# Predictions of a model fitted to DFT for possibly hypothetical materials

With ML-r2SCAN meta-GGA, we obtain for melt-quenched amorphous Ga2O3–ZrO2 (63.9 mol% Ga2O3, 36.1 mol% ZrO2) (remark: a learned potential made the glass) a static relative permittivity εr of 14.
With ML-r2SCAN meta-GGA, we obtain for melt-quenched amorphous Hf20B19C61 (at.%, 2.742 g/cc) (remark: a learned potential made the glass) a static relative permittivity εr of 17.
Calculations on melt-quenched amorphous SrO–Al2O3–Li2O (69.3 mol% SrO, 17 mol% Al2O3, 13.7 mol% Li2O) with ML-r2SCAN meta-GGA (remark: a learned potential made the glass) yield a static relative permittivity εr of 12.
With ML-r2SCAN meta-GGA, we obtain for melt-quenched amorphous In2O3–SiO2–Ga2O3 (48 mol% In2O3, 42.5 mol% SiO2, 9.4 mol% Ga2O3) (remark: a learned potential made the glass) a static relative permittivity εr of 12.
Calculations on melt-quenched amorphous Nb0.64Hf0.21Si0.15O0.08N1.49 with ML-r2SCAN meta-GGA (remark: a learned potential made the glass) yield a static relative permittivity εr of 27.
Calculations on amorphous Zr50Zn29Ga21 oxide with ML-r2SCAN meta-GGA (remark: a learned potential made the glass) yield a static relative permittivity εr of 19.
Calculations on amorphous Y29Hf27Zr25Si19 oxide with ML-r2SCAN meta-GGA (remark: a learned potential made the glass) yield a static relative permittivity εr of 17.
Calculations on amorphous Fe86P14 oxide with ML-r2SCAN meta-GGA (remark: a learned potential made the glass) yield a static relative permittivity εr of 13.
With ML-r2SCAN meta-GGA, we obtain for melt-quenched amorphous TiO2–Bi2O3 (87 mol% TiO2, 13 mol% Bi2O3) (remark: a learned potential made the glass) a static relative permittivity εr of 33.
Calculations on melt-quenched amorphous Al2O3–SiO2–Nb2O5–La2O3 (43.3 mol% Al2O3, 33.3 mol% SiO2, 14.2 mol% Nb2O5, 9.2 mol% La2O3) with ML-r2SCAN meta-GGA (remark: a learned potential made the glass) yield a static relative permittivity εr of 11.
Calculations on melt-quenched amorphous Ta0.67Ti0.23B0.1O1.03N0.84 with ML-r2SCAN meta-GGA (remark: a learned potential made the glass) yield a static relative permittivity εr of 25.
Calculations on amorphous P58Sn34Ge8 oxide with ML-r2SCAN meta-GGA (remark: a learned potential made the glass) yield a static relative permittivity εr of 7.4.
Calculations on amorphous Y52La24Si12Zr12 oxide with ML-r2SCAN meta-GGA (remark: a learned potential made the glass) yield a static relative permittivity εr of 19.
With ML-r2SCAN meta-GGA, we obtain for amorphous Ta37Si34Y29 oxynitride with 31% N (remark: a learned potential made the glass) a static relative permittivity εr of 16.
With ML-r2SCAN meta-GGA, we obtain for melt-quenched amorphous GeO2–Ga2O3–Ta2O5 (76.5 mol% GeO2, 17.3 mol% Ga2O3, 6.2 mol% Ta2O5) (remark: a learned potential made the glass) a static relative permittivity εr of 8.
With ML-r2SCAN meta-GGA, we obtain for melt-quenched amorphous Ta2O5–SrO–HfO2 (23.5 mol% Ta2O5, 43.2 mol% SrO, 33.3 mol% HfO2) (remark: a learned potential made the glass) a static relative permittivity εr of 16.